Q: What does ML-r²SCAN give for SrZr(BO3)2 (R-3c)?
A: The highest phonon frequency is 1386 cm-1.

Task: estimate the ML-r2SCAN+U shifted to the HSE06 gap result for Mg2Mn3O8 (P63mc).
Answer: birefringence at long wavelengths 0.237